* monoclinic Co₅Cu₂ [C2/m]: ML-DFT-r2SCAN plasma frequency 6.58 eV
* melt-quenched amorphous Si–Mg–Al–La–O (21.7 at.% Si, 8.6 at.% Mg, 3.7 at.% Al, 3.4 at.% La and 62.6 at.% O): ML-DFT-r2SCAN (remark: a learned potential made the glass) predicted gap with tail states 4.34 eV
* VAu2 on β-Ga2O3(100): ML-DFT-r2SCAN interface energy 0.70 J/m²
* monoclinic AsBO₇Zn₃ [Cm]: ML-DFT-r2SCAN mean linear thermal expansion at 300 K 6.9 ppm/K
* Ir(001) on Mo-ended MoC(0001) (tungsten carbide structure): ML-r²SCAN+rVV10 (remark: this method failed a lab check) work of separation 6.24 J/m²
* rhombohedral HfMgN₂ [R3̄m], temperature: 300: ML-r²SCAN+rVV10 mean lattice thermal conductivity with one isotope of each element at 300 K by the Boltzmann equation in r2SCAN 20.0 W/(m K)
* (105)-oriented orthorhombic Mo₈Nb₃V surface [Immm]: an ML model of the study of adsorption in HSE06 (starting from r²SCAN's structures) adsorption energy of OH by HSE06 -1.63 eV
* melt-quenched amorphous La–Si–Al–O (20.2 at.% La, 12.7 at.% Si, 4.5 at.% Al and 62.5 at.% O): ML-DFT-r2SCAN (remark: a learned potential made the glass) formation energy -3.43 eV/atom
* Fe2Ni2Ir [Pmma]: ML-DFT-r2SCAN plasma frequency 4.05 eV
* tetragonal Cr₂ScZn [P4/mmm]: ML-DFT-r2SCAN bulk modulus 80 GPa
* cubic cesium hexafluorosilicate (Cs₂SiF₆) [Fm3̄m], (111) slab: an ML model of the study of adsorption in HSE06+D4 (starting from r²SCAN+rVV10's structures) adsorption energy of CO by HSE06+D4 -0.10 eV
* cubic antiperovskite CInNi₃: ML-DFT-r2SCAN bulk modulus 206 GPa
* melt-quenched amorphous Ga–P–O (30.1 at.% Ga, 7.1 at.% P and 62.8 at.% O): ML-DFT-r2SCAN (remark: a learned potential made the glass) static dielectric constant 9.0
* Y3Cu4Ga2 [Pmc21]: ML-DFT-r2SCAN energy of formation -0.43 eV per atom
* a-SiO₂/(Ti,La)Ox/a-HfO₂ (Ti:La = 75:25 in the interlayer): ML-DFT-r2SCAN (remark: a learned potential made the glass; this method failed a lab check; the HfO2 is largely crystalline) threshold shift -0.219 V
* orthorhombic AlFe₈Na₅Sc₃Se₆ [Cmme]: ML-DFT-r2SCAN energy of formation -0.74 eV per atom